TiAl$_{2}$N$_{3}$ in #164 was studied in ML-PBEsol + spin-orbit coupling, where its phonon-limited resistivity at 300 K equals 28.5 μΩ cm. Within ML-DFT-r2SCAN, TbPdAl$_{2}$ in #63 is found to have a phonon-limited resistivity at 300 K of 22.8 μΩ cm. DyMg$_{3}$ in #194 was studied in ML-DFT-r2SCAN, where its phonon-limited resistivity at 300 K equals 25.1 μΩ cm. ZrGe$_{2}$Mo$_{4}$Ir$_{2}$Pd$_{6}$ in #99 was studied in ML-DFT-r2SCAN, where its phonon-limited resistivity at 300 K equals 28.5 μΩ cm. Ir$_{4}$Sc$_{5}$ in #11 was studied in ML-DFT-r2SCAN, where its phonon-limited resistivity at 300 K equals 34.3 μΩ cm. Within ML-DFT-r2SCAN, TiZr$_{2}$ in #164 is found to have a phonon-limited resistivity at 300 K of 62 μΩ cm. Within ML-PBEsol + spin-orbit coupling, CrMnP in #216 is found to have a phonon-limited resistivity at 300 K of 60 μΩ cm. KPd3AuTe2 in P4/nmm was studied in ML-DFT-r2SCAN, where its phonon-limited resistivity at 300 K equals 55 μΩ cm. SmPd₅Rh₂ in I4/mmm was studied in ML-DFT-r2SCAN, where its phonon-limited resistivity at 300 K equals 20.7 μΩ cm. Within ML-DFT-r2SCAN, RbMnZnAs$_{2}$ in #189 is found to have a phonon-limited resistivity at 300 K of 73 μΩ cm. Within ML-DFT-r2SCAN, BaGeP in P21/m is found to have a phonon-limited resistivity at 300 K of 69 μΩ cm. YMnHfB$_{6}$ in #160 was studied in ML-DFT-r2SCAN, where its phonon-limited resistivity at 300 K equals 24.8 μΩ cm. WMg$_{3}$ in #194 was studied in ML-PBEsol + spin-orbit coupling, where its phonon-limited resistivity at 300 K equals 25.5 μΩ cm. Mn$_{2}$GaBi in #129 was studied in ML-PBEsol + spin-orbit coupling, where its phonon-limited resistivity at 300 K equals 69 μΩ cm. LaZnCa$_{3}$ in #107 was studied in ML-PBEsol + spin-orbit coupling, where its phonon-limited resistivity at 300 K equals 79 μΩ cm. LuCoB4 in Pbam was studied in ML-DFT-r2SCAN, where its phonon-limited resistivity at 300 K equals 31.6 μΩ cm. Within ML-PBEsol + spin-orbit coupling, Hf$_{2}$Pd in #139 is found to have a phonon-limited resistivity at 300 K of 18.9 μΩ cm. Within ML-DFT-r2SCAN, Mo$_{5}$N$_{8}$ in #10 is found to have a phonon-limited resistivity at 300 K of 80 μΩ cm. Within ML-PBEsol + spin-orbit coupling, SrPtSb in #121 is found to have a phonon-limited resistivity at 300 K of 59 μΩ cm. Nb$_{4}$GaB$_{2}$P in #187 was studied in ML-PBEsol + spin-orbit coupling, where its phonon-limited resistivity at 300 K equals 30.3 μΩ cm. CoMnCr$_{2}$Se$_{6}$ in #146 was studied in ML-DFT-r2SCAN, where its phonon-limited resistivity at 300 K equals 106 μΩ cm. Within ML-DFT-PBEsol, Sc$_{3}$Nb$_{4}$O in #166 is found to have a phonon-limited resistivity at 300 K of 84 μΩ cm. ordered Hf$_{0.5}$Ti$_{0.5}$B$_{2}$ in #71 was studied in ML-DFT-r2SCAN, where its phonon-limited resistivity at 300 K equals 6.4 μΩ cm. Within ML-DFT-r2SCAN, Hf$_{4}$Pt$_{3}$ in #1 is found to have a phonon-limited resistivity at 300 K of 94 μΩ cm. Y$_{2}$Zn$_{6}$C in #225 was studied in ML-DFT-r2SCAN, where its phonon-limited resistivity at 300 K equals 32.3 μΩ cm. Hf$_{2}$SiPdPtRh in #156 was studied in ML-DFT-r2SCAN, where its phonon-limited resistivity at 300 K equals 77 μΩ cm. ScRhSn in P-62m was studied in ML-DFT-r2SCAN, where its phonon-limited resistivity at 300 K equals 63 μΩ cm. Ca$_{2}$HfAg$_{6}$ in #191 was studied in ML-DFT-r2SCAN, where its phonon-limited resistivity at 300 K equals 19.2 μΩ cm. Within ML-DFT-r2SCAN, Pd$_{3}$V$_{4}$ in #65 is found to have a phonon-limited resistivity at 300 K of 47 μΩ cm. TiAsSe in Immm was studied in ML-DFT-r2SCAN, where its phonon-limited resistivity at 300 K equals 45.5 μΩ cm. Within ML-DFT-r2SCAN, Y$_{3}$Zn$_{2}$Al$_{7}$ in #139 is found to have a phonon-limited resistivity at 300 K of 19.7 μΩ cm. V$_{4}$MnB$_{6}$ in #65 was studied in ML-DFT-r2SCAN, where its phonon-limited resistivity at 300 K equals 21.8 μΩ cm.